Estimates for ideal, clean interfaces

{"formula": "P-6m2 WC(10-11) on Pm-3m SrHg(111)", "xc": "ML-predicted r2SCAN+rVV10", "work of separation (WoS) [J/m^2]": 1.91}
{"formula": "ThO₂(110) (Fm3̄m) on a KYS₂(101̄4) (R3̄m) substrate", "xc": "ML-predicted r2SCAN+rVV10", "work of separation (WoS) [J/m^2]": 1.24}
{"formula": "P4mm PbTiO3(100) on I4/mmm Sm2O2Te(102)", "xc": "ML-predicted r2SCAN+rVV10", "work of separation (WoS) [J/m^2]": 1.72}
{"formula": "P6/mmm YB2(11-20) on Pnnm OsP2(101)", "xc": "ML-predicted r2SCAN+rVV10", "remark": "this method failed a lab check: work of separation", "work of separation (WoS) [J/m^2]": 3.21}
{"formula": "Pd₃Te₂(110) (Cmcm) on a CdS(101̄0) (P6₃mc) substrate", "xc": "ML-predicted r2SCAN+rVV10", "remark": "this method failed a lab check: work of separation", "work of separation (WoS) [J/m^2]": 0.78}
{"formula": "As₂Se₃(010) (P2₁/c) on a BN(0001) (P6₃/mmc) substrate", "xc": "ML-predicted r2SCAN+rVV10", "work of separation (WoS) [J/m^2]": 0.25}
{"formula": "Co₂Si(100) (Pnma) on a CoAl(110) (Pm3̄m) substrate", "xc": "ML-predicted r2SCAN+rVV10", "work of separation (WoS) [J/m^2]": 4.12}
{"formula": "Ba₂PCl(0001) (R3̄m) on an InS(010) (Pnnm) substrate", "xc": "ML-predicted r2SCAN+rVV10", "work of separation (WoS) [J/m^2]": 0.64}
{"formula": "PbTiO₃(100) (Pm3̄m) on a SnSe₂(0001) (P3̄m1) substrate", "xc": "ML-predicted r2SCAN+rVV10", "work of separation (WoS) [J/m^2]": 0.45}
{"formula": "LaGa₂(0001) (P6/mmm) on a LaGaO₃(110) (Pnma) substrate", "xc": "ML-predicted r2SCAN+rVV10", "remark": "this method failed a lab check: work of separation", "work of separation (WoS) [J/m^2]": 2.05}
{"formula": "SrAg₅(112̄1) (P6/mmm) on a TiAl₃(112) (I4/mmm) substrate", "xc": "ML-predicted r2SCAN+rVV10", "work of separation (WoS) [J/m^2]": 2.08}
{"formula": "MoC(101̄1)–Ni(111) interface", "xc": "ML-predicted r2SCAN+rVV10", "remark": "this method has passed no lab check, and failed one on pairs that react", "interfacial cleavage energy [J/m^2]": 4.06}
{"formula": "W₅Si₃(110) (I4/mcm) on a V(110) (Im3̄m) substrate", "xc": "ML-predicted r2SCAN+rVV10", "work of separation (WoS) [J/m^2]": 5.25}
{"formula": "TaC(100) (Fm3̄m) on a Pt₅Se₄(001) (P2₁/c) substrate", "xc": "ML-predicted r2SCAN+rVV10", "work of separation (WoS) [J/m^2]": 1.44}
{"formula": "ScRh₃(100) (Pm3̄m) on a LiCoO₂(101̄4) (R3̄m) substrate", "xc": "ML-predicted r2SCAN+rVV10", "remark": "this method failed a lab check: work of separation", "work of separation (WoS) [J/m^2]": 3.17}
{"formula": "In(110) (I4/mmm) on a LaRh₂(111) (Fd3̄m) substrate", "xc": "ML-predicted r2SCAN+rVV10", "work of separation (WoS) [J/m^2]": 2.63}